ML-r2SCAN gives SrCoZnGa₂ [I4̄m2] a density of states at the Fermi level of 0.380 per eV per atom.

ML-r2SCAN+rVV10 predicts that K2AgPd2 [Immm] has a density of states at the Fermi level of 0.271 per eV per atom.

ML-r2SCAN+rVV10 predicts that BaPdZnSb₂ [P4/nmm] has a density of states at the Fermi level of 0.287 per eV per atom.

ML-r2SCAN predicts that Ca2LaMg2 [Cmcm] has a density of states at the Fermi level of 0.82 per eV per atom.